# Neural-network predictions for known or invented materials (not first-principles results)

CaZn2GaCu (space group P-43m, cubic), (331)-oriented surface
functional: ML-RPBE
RPBE-calculated nitrogen adsorption energy ΔE_N*: 0.00 eV

InAlS3 (space group P61, hexagonal), (11-20)-oriented surface
functional: an ML model of the study of adsorption in HSE06 (starting from r²SCAN+rVV10's structures)
E_ads(S) from HSE06: 0.41 eV

Sc4GeSeS2 (space group P2/m, monoclinic), (001)-oriented surface
functional: ML-RPBE
RPBE-calculated oxygen adsorption energy ΔE_O*: -1.25 eV

Pd5PuS2 (space group I4/mmm, tetragonal), (001)-oriented surface
functional: ML-RPBE
RPBE-calculated oxygen adsorption energy ΔE_O*: 2.17 eV

La3Y2GaCo4Si5 (space group P21/m), (201) surface
functional: ML-RPBE
RPBE adsorption energy of OH: -1.48 eV

CaTa6GaCo3Ni13 (space group P1, triclinic), (001)-oriented surface
functional: ML-RPBE
RPBE-calculated carbon adsorption energy ΔE_C*: 2.29 eV

K3TlF7 (space group Cm), (100) surface
functional: an ML model of the study of adsorption in HSE06 (starting from r²SCAN+rVV10's structures)
adsorption energy E_ads of CO calculated with the HSE06 hybrid functional: -0.69 eV

FeCo5Ge3 (space group P63/mcm), (0001) surface
functional: an ML model of the study of adsorption in HSE06 (starting from r²SCAN's structures)
E_ads(O) from HSE06: 0.44 eV

Fe3Al (triiron aluminide) (space group P63/mmc, hexagonal), (10-10)-oriented surface
functional: an ML model of the study of adsorption in HSE06 (starting from r²SCAN's structures)
adsorption energy E_ads of OH calculated with the HSE06 hybrid functional: -0.66 eV

ZrGe6 (space group P4/nbm), (201) surface
functional: ML-r2SCAN meta-GGA
adsorption energy E_ads of F at the r2SCAN level: -1.45 eV

Sc4YTe7 (space group Cm, monoclinic), (010)-oriented surface
functional: an ML model of the study of adsorption in HSE06+D4 (starting from r²SCAN's structures)
adsorption energy E_ads of HCOO calculated using HSE06 with the D4 dispersion correction: -3.38 eV

Ba3MgSi2 (space group P21/c), (11-1) surface
functional: ML-RPBE
RPBE-calculated nitrogen adsorption energy ΔE_N*: -0.75 eV

gersdorffite-P213 (nickel arsenic sulfide), (100)-oriented surface
functional: ML-r2SCAN meta-GGA
adsorption energy E_ads of H at the r2SCAN level: 0.02 eV

Y2VZn3PPd5 (space group P4/mmm), (113) surface
functional: an ML model of the study of adsorption in HSE06 (starting from r²SCAN's structures)
E_ads(S) from HSE06: -2.34 eV

OsGaS (space group P21/c, monoclinic), (001)-oriented surface
functional: ML-RPBE
RPBE-calculated nitrogen adsorption energy ΔE_N*: 0.38 eV

antiperovskite Ni3ZnN, (111)-oriented surface
functional: ML-RPBE
RPBE adsorption energy of NH3: -0.79 eV

Ag2ZnSiTe4 (space group I-4), (211) surface
functional: an ML model of the study of adsorption in HSE06 (starting from r²SCAN's structures)
adsorption energy E_ads of CO calculated with the HSE06 hybrid functional: -0.39 eV

HfNb2C2 (space group C2/c), (10-1) surface
functional: ML-r2SCAN meta-GGA
adsorption energy E_ads of O at the r2SCAN level: -3.08 eV

CrAl3 (space group Pmmn, orthorhombic), (101)-oriented surface
functional: ML-r2SCAN meta-GGA
NH3 adsorption energy (r2SCAN): -0.80 eV

Au2PbLa (space group P-6m2, hexagonal), (10-10)-oriented surface
functional: ML-BEEF-vdW, on RPBE's structures
BEEF-vdW adsorption energy of HCOO: -2.36 eV

Li3BC2 (space group P-6, hexagonal), (20-21)-oriented surface
functional: ML-RPBE
RPBE-calculated nitrogen adsorption energy ΔE_N*: 0.12 eV

Y2BZn2 (space group I4/mmm), (110) surface
functional: an ML model of the study of adsorption in HSE06 (starting from r²SCAN+rVV10's structures)
adsorption energy E_ads of CO calculated with the HSE06 hybrid functional: -2.03 eV

Zr3VP4 (space group Pm-3m, cubic), (100)-oriented surface
functional: ML-BEEF-vdW, on RPBE's structures
BEEF-vdW hydrogen adsorption energy E_ads: 0.35 eV

MgIr3Al2 (space group P4/mmm, tetragonal), (103)-oriented surface
functional: an ML model of the study of adsorption in HSE06+D4 (starting from r²SCAN's structures)
adsorption energy of sulfur from HSE06 with the D4 dispersion correction: -2.55 eV

LaP2 (lanthanum diphosphide) (space group Cc, monoclinic), (010)-oriented surface
functional: an ML model of the study of adsorption in HSE06+D4 (starting from r²SCAN's structures)
adsorption energy of sulfur from HSE06 with the D4 dispersion correction: -1.92 eV

Si3B4 (space group P1, triclinic), (010)-oriented surface
functional: an ML model of the study of adsorption in HSE06 (starting from r²SCAN's structures)
adsorption energy E_ads of OH calculated with the HSE06 hybrid functional: -1.33 eV

RbAl2Ge2 (space group I4/mmm, tetragonal), (001)-oriented surface
functional: an ML model of the study of adsorption in HSE06 (starting from r²SCAN's structures)
E_ads(N) from HSE06: 0.86 eV

BaNbZnSbS5 (space group Cmc21, orthorhombic), (310)-oriented surface
functional: ML-RPBE
RPBE-calculated hydrogen adsorption energy ΔE_H*: 0.00 eV

In3Ag3O11 (space group Pn-3), (111) surface
functional: ML-RPBE
RPBE-calculated chlorine adsorption energy ΔE_Cl*: 0.11 eV

HfTh3C2 (space group P63/mmc, hexagonal), (0001)-oriented surface
functional: an ML model of the study of adsorption in HSE06 (starting from r²SCAN's structures)
adsorption energy E_ads of CO calculated with the HSE06 hybrid functional: -2.64 eV

MgP2 (space group C2/c, monoclinic), (310)-oriented surface
functional: ML-r2SCAN meta-GGA
adsorption energy E_ads of H at the r2SCAN level: 0.01 eV

AcGeSn (space group I-4m2, tetragonal), (100)-oriented surface
functional: ML-RPBE
RPBE adsorption energy of CH3: 0.74 eV